# Properties predicted by machine learning for real and hypothetical materials (not simulated directly)

ML-r2SCAN run on Li2Pt9Zn in R32 finished: elastic constant C13 = 157 GPa
ML-r2SCAN+rVV10 run on C₄O₂RuBr₄ in C2/c finished: m_h* along c = 7.5 mₑ
ML-r2SCAN+rVV10 shifted to the HSE06 gap run on GeMgLaBr in R3̄m finished: birefringence value (Δn) at λ = 589 nm = 0.54
ML-r2SCAN run on ThFeGe in I4₁md finished: net spin moment = 0.000 μB per atom